Approximate values from a learned model for known or invented materials (not calculations):

Crystal; Symmetry; Case; Functional; Remark; Result
Rb2NaSn2BrCl12; C2/c; -; ML-r2SCAN+rVV10; -; bulk modulus B0 13 GPa
Cd3Mg2TeSe4; Imm2, No. 44; (0 1 0)-oriented surface, from the bulk band edges; ML-r2SCAN+rVV10; -; ionisation energy 5.7 eV
Fe3Mo2O8(OH)2; P21/c, No. 14; -; ML-r2SCAN; -; bulk modulus B0 70 GPa
SrGeO3/La0.5Bi0.5LuO3 interface on a (001) LaScO3 substrate; -; -; an ML model of a dielectric-dependent hybrid + SOC; this method failed a lab check; valence band step from La0.5Bi0.5LuO3 to SrGeO3 -0.8 eV
hexagonal Zr2InN(0001) deposited on cubic Ag2MoO4(111); -; -; ML-r2SCAN+rVV10; this method failed a lab check; ideal work of separation (W_sep) 4.0 J/m²
Nb2Fe3Ni7; Fmm2, No. 42; -; ML-r2SCAN; -; ΔHf -0.1 eV/atom
Mo2SeS3; P3m1; Mo vacancy; ML-r2SCAN+rVV10 with HSE06 band edges; further charges may be stable; charge-state transition level (0/+) referenced to the VBM 0.1 eV
Mg6Ir2O9; P-31m, No. 162; (0001)-oriented surface; an ML model of the study of adsorption in HSE06 (starting from r2SCAN's structures); -; H2O adsorption energy (HSE06) -1.3 eV
PbPd2O4; I41/a; -; ML-HSE06; -; estimated band gap 0.0 eV
Ni2VPb; Pmmn, No. 59; (1 0 0)-oriented surface; ML-RPBE; -; energy of hydrogen adsorption with the revised Perdew–Burke–Ernzerhof (RPBE) functional -0.5 eV
Ca2Zn12PdPt17W3; P4/mmm, No. 123; -; ML-r2SCAN; -; plasma frequency 3.9 eV
Tl(0001) on YTaO4(010) (M′-fergusonite structure); -; -; ML-r2SCAN+rVV10 with HSE06 band edges; -; Ec − EF at the interface 0.9 eV
a-Al2O3 covered by crystalline V3Cr, with 2 interfacial O atoms per nm²; -; -; ML-r2SCAN; "a learned potential made the glass; this method failed a lab check"; effective workfunction Φ_eff 3.9 eV
Te4Ru2Au; Cmme, No. 67; -; ML-r2SCAN+rVV10; -; bulk modulus B0 80 GPa
Y2LuAlO7; P4122, No. 91; -; ML-HSE06; -; estimated band gap 5.3 eV
Sr2SiO4; P21/m; -; ML-r2SCAN; -; estimated band gap 5.0 eV
MgSTe (62.5% Te)/MgSeTe (31.25% Te) interface on a (110) InAs substrate; -; -; ML-HSE06 + SOC; this method failed a lab check; conduction band step from MgS0.375Te0.625 to MgSe0.6875Te0.3125 -0.2 eV
La2TiS5; Pnma; at 300 K; ML-r2SCAN; -; isotopically pure lattice thermal conductivity 1.8 W/(m K)
In2Ge2TeSe; R3m; -; ML-r2SCAN+rVV10; -; conduction-band effective mass 0.09 m_0
Ca2As2O7; P21; -; ML-DD-r2SCANH with spin-orbit coupling; -; estimated band gap 7.6 eV
Ir3Te6O2; R-3; (10-11) surface; ML-r2SCAN; -; E_ads of CO (r2SCAN) -1.8 eV
K4Ba2SiP4; Cc, No. 9; -; ML-r2SCAN+rVV10; -; ΔHf -0.8 eV/atom
Ti2N(101)–Sb(0001) interface; -; -; ML-r2SCAN+rVV10; this method failed a lab check; separation work 1.9 J/m²
Ti7ReC8; Fm-3m; C migration by the vacancy mechanism, path: the easiest; ML-r2SCAN on a learned potential's paths; -; migration energy barrier 4.1 eV